{"formula": "LaGaIr2", "sg": "Cmcm", "xc": "ML-r2SCAN", "energy of cohesion [eV per atom]": 6.0}
{"formula": "Ti4Co2IrAu", "sg": "R-3", "xc": "ML-r2SCAN", "energy of cohesion [eV per atom]": 5.4}
{"formula": "Y2AlFe2F15", "sg": "R-3", "xc": "ML-r2SCAN", "energy of cohesion [eV per atom]": 5.3}
{"formula": "NaNdPu2N4", "sg": "Cmcm", "xc": "ML-r2SCAN", "energy of cohesion [eV per atom]": 5.2}
{"formula": "CuHfLuSe4", "sg": "Imma", "xc": "ML-r2SCAN", "energy of cohesion [eV per atom]": 5.0}
{"formula": "La2Au3Cu4Ga2", "sg": "Cmmm", "xc": "ML-r2SCAN", "energy of cohesion [eV per atom]": 4.0}
{"formula": "Ca3Cu6Sc2", "sg": "Im-3m", "xc": "ML-r2SCAN", "energy of cohesion [eV per atom]": 3.6}
{"formula": "Au5Fe4Ga2", "sg": "C2/m", "xc": "ML-r2SCAN", "energy of cohesion [eV per atom]": 3.8}